Rough figures, taken from calculations and perturbed at random.

We report the approximate r²SCAN top of the highest hop in which the guest moves for diffusion of the Ge_Ir-V_Ir complex in iridium as 0.45 eV.
For diffusion of the In_C-V_C complex in diamond-cubic carbon (-2 charge state, unpaired electrons: 1) (remark: r2SCAN's barrier changed by -0.86 eV from the smaller supercell to the larger, so it may not be converged in the cell's size), the approximate HSE06 top of the highest hop in which the guest moves is 10.43 eV.
For diffusion of the Re_Ti-V_Ti complex in titanium nitride, approximate r²SCAN gives the top of the highest hop in which the guest moves as about 4.07 eV.
Method: approximate r²SCAN; property: top of the highest hop in which the guest moves; structure: Nb migration by the vacancy mechanism in TaC (Fm-3m, rock-salt, on Ta's site, paired with a vacancy of Ta); value: about 5.38 eV.
Note on C migration by the vacancy mechanism in SiO2 (P3221, α-quartz, on O's site, paired with a vacancy of O, charge -2) (remark: The r2SCAN search in the smaller supercell gave a path whose top lies 0.4 eV above this path's highest saddle in that same cell; In r2SCAN a form with the empty site further from the guest, or the host further rearranged, lies up to 0.8 eV below the lowest compact form; The r2SCAN search in 72 sites also met a path whose top is at only about 4.2 eV; The lowest form's or the saddle's largest moves, in the smaller cell and then in HSE06, add up to over 0.8 Å, so HSE06's value is less sure): top of the highest hop in which the guest moves with approximate HSE06 is about 4.19 eV.
For the top of the highest hop in which the guest moves of diffusion of the Ge_Ta-V_Ta complex in bcc tantalum, approximate r²SCAN yields 0.50 eV.
We report the approximate HSE06 top of the highest hop in which the guest moves for diffusion of the Cl_O-V_O complex in bixbyite yttria (+3 charge state) as 1.86 eV.
Entry for diffusion of the Ti_Mo-V_Mo complex in molybdenum: approximate r²SCAN top of the highest hop in which the guest moves = about 1.68 eV.
For reference, the approximate r²SCAN top of the highest hop in which the guest moves for diffusion of the Ru_Ir-V_Ir complex in iridium is 2.6 eV.
For diffusion of the Ga_Al-V_Al complex in θ-aluminum oxide (-3 charge state), the approximate r²SCAN top of the highest hop in which the guest moves is about 2.45 eV.
For diffusion of the Zr_Ta-V_Ta complex in bcc tantalum, approximate r²SCAN gives the top of the highest hop in which the guest moves as 0.60 eV.
The entry for Mg migration by the vacancy mechanism in GaP (F-43m, zinc-blende, on Ga's site, paired with a vacancy of Ga, charge -4) (remark: The guest and the vacancy have formal charges of one sign, so they may repel, and be kept together only by the definition; In r2SCAN a form with the empty site further from the guest, or the host further rearranged, lies up to 0.3 eV below the lowest compact form; The r2SCAN search in 216 sites also met a path whose top is at only about 1.8 eV) records the approximate r²SCAN top of the highest hop in which the guest moves as 1.11 eV.
The approximate HSE06 result for the top of the highest hop in which the guest moves of diffusion of the P_N-V_N complex in hexagonal boron nitride (+1 charge state) is 4.9 eV.
